Machine-learning estimates, not calculations

| compound | system | functional | remark | transition level above valence band (+4/+3) [eV] |
|---|---|---|---|---|
| monoclinic hafnia | iron interstitial complexed with hafnium-site zirconium | estimated hybrid DFT (HSE06) | shallow levels aren't counted | 0.79 |